{"formula": "rhombohedral Cr₂LiMg₄O₂₄P₄Ra₂Tl", "sg": "R3, #146", "xc": "ML-r2SCAN+rVV10", "bulk modulus B [GPa]": 72}
{"formula": "monoclinic chromium diarsenide", "sg": "C2/m, #12", "xc": "ML-r²SCAN", "room-temperature resistivity [μΩ-cm]": 66}